Q: What does ML-r2SCAN meta-GGA give for Y5Sb3 (space group P63/mcm)?
A: The intrinsic resistivity at 300 K is 72 μΩ cm.

Task: estimate the ML-r2SCAN meta-GGA result for amorphous As71La25Ta4 oxide (remark: a learned potential made the glass).
Answer: static k value 12

Q: What does ML-r2SCAN meta-GGA give for a crystalline LuNbC2 electrode on ZrO2 (remark: a learned potential made the glass; this method failed a lab check)?
A: The effective work function of the metal on the dielectric is 4.2 eV.

Q: What does an ML model of a learned potential give for a-SrSiScOx (Sr:Si:Sc = 57:33:10)?
A: The ρ_mass is 3.9 g/cc.

Q: What does ML-r2SCAN meta-GGA give for Lu4 O1 Y1 (space group Cmcm, #63)?
A: The intrinsic resistivity at 300 K is 103 μΩ cm.

Task: estimate the ML-r2SCAN meta-GGA result for Ni1 Ti1 Zn1 (space group P-3m1, #164).
Answer: predicted bandgap 0.0 eV

Task: estimate the ML-r2SCAN meta-GGA result for Pd3TeO6 (space group C2/m).
Answer: shear modulus of elasticity 45 GPa

Task: estimate the ML model of a dielectric-dependent hybrid+SOC result for the β-Al0.75In0.25GaO3–β-Al0.75In0.5Ga0.75O3 heterointerface grown on β-Al0.5In0.25Ga1.25O3(010) (remark: this method failed a lab check).
Answer: ΔEc (second layer relative to the first layer) -0.5 eV